Surrogate-model predictions

Task: estimate the surrogate HSE06 result for the Ca–As complex (Ca_W–As_S) in 2H-WS2 (remark: shallow levels aren't counted).
Answer: charge-state transition level (+1/0) referenced to the VBM 0.16 eV

Task: estimate the ML-HSE06 result for Be on In's site next to interstitial F in bixbyite In2O3 (Ia-3) (remark: shallow levels aren't counted).
Answer: charge-state transition level (0/−1) referenced to the VBM 1.37 eV

Task: estimate the ML-predicted HSE06 result for the B–As complex (B_Zr–As_Zr) in monoclinic ZrO2 (remark: shallow levels aren't counted).
Answer: charge-state transition level (+3/+2) referenced to the VBM 0.3 eV

Q: What does surrogate HSE06 give for the S–F complex (S_O–F_O) in cubic Sc2O3 (remark: shallow levels aren't counted)?
A: The charge-state transition level (+1/−1) referenced to the VBM is 5.2 eV.